Learned estimates of DFT results (not calculations):

GeSn (Sn fraction 0.0625)/SiGe (Ge fraction 0.5) interface (substrate: Ge0.9Sn0.1(001)) by ML-HSE06 + SOC (remark: this method failed a lab check) -> VBM of Ge0.9375Sn0.0625 relative to Si0.5Ge0.5 0.26 eV
Ti4GaBN2 (P63/mmc), (20-21) surface by ML-r²SCAN -> E_vac − EF 3.80 eV
BiScO3/LaInO3 interface (substrate: Ba0.5Sr0.5Hf0.25Sn0.75O3(001)) by an ML model of a dielectric-dependent hybrid + SOC (remark: this method failed a lab check) -> CBM of LaInO3 relative to BiScO3 0.80 eV
Ni2PdRu2F14 (P1) by ML-r²SCAN -> predicted bandgap energy 0.56 eV
anhydrous calcium sulfate (CaSO4) (I41/a), (112) facet by ML-r²SCAN -> γ_surf 0.53 J/m²
PtBi2 on a H-terminated diamond(100) substrate by ML-r2SCAN with HSE06 band edges (remark: this method failed a lab check) -> barrier height ΦBn 4.90 eV
Al0.78Sb0.12Ge0.1 amorphous alloy by ML-r2SCAN+rVV10 (remark: a learned potential made the glass) -> mass per unit volume 4.10 g cm⁻³
Mg4InGa7Sn4N16 (I-4) by ML-r²SCAN -> bulk modulus B 158 GPa
a-S0.62Si0.19Ge0.19 by ML-r2SCAN+D3 (remark: a learned potential made the glass) -> predicted Eg excluding tail states 2.48 eV
MnGeSe (Pca21), F dopant on a Se site by ML-DD-RSH-CAM (remark: further charges may be stable) -> ε(+1/0) − Ev 0.73 eV
cubic Al(111) on top of cubic PbSe(110) by ML-r2SCAN+rVV10 with HSE06 band edges (remark: this method failed a lab check) -> barrier height ΦBn -0.35 eV
Zr6C3N (R3), C_N + N_C antisite pair, charge: 0 by ML-r²SCAN -> antisite pair formation energy (nearby sites) -0.14 eV
amorphous Ti61Te24Al10Si5 oxide by ML-r2SCAN+rVV10 (remark: a learned potential made the glass) -> E-modulus 87 GPa
a-Sn0.6Si0.4O1.22N0.52 on 4H-SiC by ML-r2SCAN with hybrid band edges (remark: a learned potential made the glass; this method failed a lab check) -> CBM of Sn0.6Si0.4O1.22N0.52 relative to 4H-SiC -0.68 eV
AgAs2P (I-42d), (100) facet by ML-r2SCAN+rVV10 -> ionization energy 4.80 eV
Ag2HgSiSe3O (Pmn21), (110) surface by ML-r2SCAN+rVV10 -> ionization energy 5.58 eV
La3AlGa2O9 (R-3c) by ML-HSE -> static εr 32.7
InAs0.3125P0.6875/Al0.625Ga0.375As0.25Sb0.75 on GaAs0.875Sb0.125(001) by ML-HSE06 + SOC (remark: this method failed a lab check) -> CBM of Al0.625Ga0.375As0.25Sb0.75 relative to InAs0.3125P0.6875 0.56 eV
Ag4CrGa3Te8 (R-3m) by ML-r²SCAN -> G 21.0 GPa
PbMgCl4 (P21/c) by ML-r2SCAN+rVV10 -> mh* 1.65 m_0
stack with a mixed oxide of gallium (75%) and rubidium (25%) between amorphous SiO2 and amorphous HfO2 by ML-r²SCAN (remark: a learned potential made the glass; this method failed a lab check; the HfO2 is largely crystalline) -> change in threshold voltage -0.564 V
gallium monophosphide (GaP) (P63mc), antisite Ga on the P sublattice by ML-r2SCAN+rVV10 with HSE06 band edges (remark: further charges may be stable) -> acceptor ionization energy (0/-1) 0.67 eV
Ti3GeC2 (P63/mmc), (10-11) surface by an ML model of the study of adsorption in HSE06+D4 (starting from r2SCAN's structures) -> adsorption energy of oxygen from HSE06 with the D4 dispersion correction -1.85 eV
Yb3Ge5 on an InAlAs2(110) substrate by ML-r²SCAN -> areal energy density of the interface 0.14 J/m²